## Sc8Te [P-62m, No. 189]
ML-r2SCAN+rVV10 results
smallest eigenvalue of the unscreened plasma frequency tensor: 1.47 eV

## YbCoZn5 [P4/mmm, No. 123]
ML-r²SCAN results
smallest eigenvalue of the unscreened plasma frequency tensor: 3.24 eV

## YSc7 [P6_3/m, No. 176]
ML-r²SCAN results
smallest eigenvalue of the unscreened plasma frequency tensor: 1.97 eV

## MoNiIr2 [P4/mmm, No. 123]
ML-r²SCAN results
smallest eigenvalue of the unscreened plasma frequency tensor: 5.05 eV

## Y6Sb6Pd2Au [Pm, No. 6]
ML-r²SCAN results
smallest eigenvalue of the unscreened plasma frequency tensor: 1.39 eV

## Pd4Pt2In [C2/m]
ML-r²SCAN results
smallest eigenvalue of the unscreened plasma frequency tensor: 3.56 eV

## La8Ge3IrGa4 [R-3m, No. 166]
ML-r²SCAN results
smallest eigenvalue of the unscreened plasma frequency tensor: 1.55 eV

## Hf4Ti2AlN [P-3m1]
ML-r²SCAN results
smallest eigenvalue of the unscreened plasma frequency tensor: 2.13 eV

## Pt3Ag2Ga2 [C2/m, No. 12]
ML-r²SCAN results
smallest eigenvalue of the unscreened plasma frequency tensor: 5.25 eV

## Y6GaAs2Te3 [C2/m, No. 12]
ML-r2SCAN+rVV10 results
smallest eigenvalue of the unscreened plasma frequency tensor: 2.56 eV

## BaZr4AsSe4 [P2/m, No. 10]
ML-r2SCAN+rVV10 results
smallest eigenvalue of the unscreened plasma frequency tensor: 1.20 eV

## La3AgSn3 [C2/m]
ML-r²SCAN results
smallest eigenvalue of the unscreened plasma frequency tensor: 1.29 eV

## NiPt2In6 [I4/mmm, No. 139]
ML-r²SCAN results
smallest eigenvalue of the unscreened plasma frequency tensor: 6.68 eV

## Zr2Ru5ZnSi2 [P4/mbm, No. 127]
ML-r²SCAN results
smallest eigenvalue of the unscreened plasma frequency tensor: 2.14 eV

## La2PtBi3 [Fmmm, No. 69]
ML-r2SCAN+rVV10 results
smallest eigenvalue of the unscreened plasma frequency tensor: 1.98 eV

## Ti5Mo4Zn [P4/mmm]
ML-r²SCAN results
smallest eigenvalue of the unscreened plasma frequency tensor: 3.71 eV